# A fitted model's guesses for real and hypothetical materials (not simulated directly)

SbPO5 (space group Pnna) / ML-r²SCAN / effective mass of electrons: 0.50 m0
Rh₂OSCl₂ (space group No. 33) / ML-r²SCAN+rVV10 / effective mass of electrons: 1.34 m0
C₁₁Br₁₁AgN₂O₃S (space group No. 2) / ML-r²SCAN+rVV10 / effective mass of electrons: 4.9 m0
TcLa₃Sb₂O₁₂ (space group No. 15) / ML-r²SCAN / effective mass of electrons: 10.9 m0
Pd₅Mn₂P₄O₁₈H₂ (space group No. 2) / ML-r²SCAN+U / effective mass of electrons: 4.7 m0
WSrRb₆K₂O₈ (space group No. 2) / ML-r²SCAN / effective mass of electrons: 0.56 m0
Ta₂NiSr₃O₉ (space group No. 12) / ML-r²SCAN+U / effective mass of electrons: 1.18 m0
yttrium phosphate (space group No. 180) / ML-r²SCAN / effective mass of electrons: 0.73 m0
NbTlFr₂O₄ (space group No. 5) / ML-r²SCAN+rVV10 / effective mass of electrons: 1.02 m0
KGe(SO₄)₂·H₂O (space group No. 11) / ML-r²SCAN+U / effective mass of electrons: 2.60 m0
Ce₃ScS₆ (space group No. 36) / ML-r²SCAN / effective mass of electrons: 6.4 m0
BeNaKCl₄ (space group No. 1) / ML-r²SCAN+rVV10 / effective mass of electrons: 0.45 m0